Estimated by a model fitted to DFT

1. L12 ThRh3(111)/CrB-type NiB(010) junction: ML-r2SCAN+rVV10 interfacial work of separation 3.34 J/m^2
2. tetragonal Sn(100)/orthorhombic PdGe(011) junction: ML-r2SCAN+rVV10 interfacial work of separation 1.34 J/m^2
3. Fm-3m LaTe(100) on Fm-3m K2Se(111): ML-r2SCAN+rVV10 (remark: this method failed a lab check: work of separation) interfacial work of separation 0.33 J/m^2
4. rock-salt NaI(100)/cubic LaP(100) junction: ML-r2SCAN+rVV10 interfacial work of separation 0.29 J/m^2